{"formula": "amorphous Ga–Ge–Si–Se (16 at.% Ga, 9 at.% Ge, 5 at.% Si and 70 at.% Se)", "xc": "ML-r²SCAN+D3", "remark": "a learned potential made the glass", "formation energy [eV/atom]": -0.3}
{"formula": "PbHfO₃/Y₀.₅La₀.₅ScO₃ heterojunction on a (001) AgNbO₃ substrate", "xc": "an ML model of a dielectric-dependent hybrid+SOC", "remark": "this method failed a lab check", "hole barrier from the first layer into the second [eV]": 0.8}
{"formula": "Ge₂Te₃(0001) surface", "sg": "No. 148", "case": "from the bulk band edges", "xc": "ML-hybrid DFT (HSE06)", "ionization energy [eV]": 5.4}
{"formula": "Zn(101̄0)/1L GaS", "xc": "ML-r²SCAN+rVV10 with HSE06 band edges", "remark": "this method failed a lab check", "electron barrier [eV]": 0.7}
{"formula": "OsO₂/diamond(111) metal-semiconductor junction", "xc": "ML-r²SCAN with HSE06 band edges", "remark": "this method failed a lab check", "electron barrier [eV]": 4.1}
{"formula": "Zn2SbO4", "sg": "P4122", "case": "at 300 K", "xc": "ML-DFT (r2SCAN)", "isotopically pure lattice thermal conductivity [W/(m K)]": 2.5}
{"formula": "amorphous indium gallium zinc phosphorus oxide (Ga/(In+Ga+Zn+P) = 0.22, Zn/(In+Ga+Zn+P) = 0.18, P/(In+Ga+Zn+P) = 0.13)", "xc": "ML-r²SCAN+rVV10", "remark": "a learned potential made the glass", "density [g/cm³]": 5.7}
{"formula": "SbPBr₂Cl₄O₂", "sg": "No. 79", "xc": "ML-r²SCAN+rVV10", "bulk modulus [GPa]": 12}
{"formula": "Ca₃Mg₃H₈O₁₀", "sg": "No. 4", "xc": "ML-hybrid DFT (HSE06)", "estimated band gap [eV]": 6.0}
{"formula": "tungsten rhenium germanide (W₅ReGe₁₂)", "sg": "No. 67", "case": "(221) face", "xc": "an ML model of the study of adsorption in HSE06+D4 (starting from r²SCAN's structures)", "adsorption energy of Cl by HSE06+D4 [eV]": -1.4}
{"formula": "amorphous Si68B17Y15 oxynitride with 19% N", "xc": "ML-r²SCAN+rVV10", "remark": "a learned potential made the glass", "density [g/cm³]": 2.8}
{"formula": "Ba4Zn4CuAu7", "sg": "P-6", "xc": "ML-hybrid DFT (HSE06)", "estimated band gap [eV]": 0.0}
{"formula": "scandium titanium vanadium nitride (Sc₃Ti₄VN₈)", "sg": "No. 166", "case": "(011̄2) face", "xc": "ML-DFT (r2SCAN)", "surface energy [J/m2]": 1.4}
{"formula": "C54 RuAl₂(101) with an orthorhombic SrGd₂O₄(001) overlayer", "xc": "ML-r²SCAN+rVV10 with HSE06 band edges", "remark": "4f levels left out", "valence offset (film less substrate) [eV]": -3.7}
{"formula": "B1 KI(100) with a rhombohedral CdCN₂(112̄0) overlayer", "xc": "ML-r²SCAN+rVV10 with HSE06 band edges", "valence offset (film less substrate) [eV]": 0.7}
{"formula": "SrBeSbH", "sg": "No. 129", "xc": "ML-r²SCAN+rVV10", "shear modulus [GPa]": 32}
{"formula": "amorphous Co77Ta19W4", "xc": "ML-DFT (r2SCAN)", "remark": "a learned potential made the glass; the modulus is about 15% above a fully relaxed glass's", "Young's modulus [GPa]": 172}
{"formula": "Nb₀.₇Zr₀.₃O₂.₀₁N₀.₂₂/4H-SiC gate stack", "xc": "ML-r²SCAN with hybrid band edges", "remark": "a learned potential made the glass; this method failed a lab check", "electron barrier [eV]": -0.4}
{"formula": "Pt(111)/1L ZrS₃", "xc": "ML-r²SCAN+rVV10", "unrelaxed work of separation [J/m²]": 1.4}
{"formula": "MnCrTe4", "sg": "P-1", "case": "(10-1) surface", "xc": "ML-DFT (PBEsol)", "work function [eV]": 5.0}
{"formula": "α-Ta(100) contact to trigonal Te(101̄0)", "xc": "ML-r²SCAN+rVV10 with HSE06 band edges", "remark": "this method failed a lab check", "electron barrier [eV]": 0.4}
{"formula": "HfPd₃/ZnTe(110) metal-semiconductor junction", "xc": "ML-DFT (r2SCAN)", "interface energy [J/m²]": 1.1}
{"formula": "Sc₃CoNi intermetallic", "sg": "No. 59", "xc": "ML-DFT (r2SCAN)", "shear modulus [GPa]": 30}
{"formula": "Al₂O₃ with a largely disordered Ru₃Al overlayer", "xc": "ML-DFT (r2SCAN)", "remark": "a learned potential made the glass; this method failed a lab check", "effective work function [eV]": 4.6}